Rough figures, taken from calculations and perturbed at random

We ran approximate HSE06 on the Si_Hf-Zr_Hf pair in HfO2 [Pca21] and found that its thermodynamic 0/-1 level above the valence band is 4.83 eV.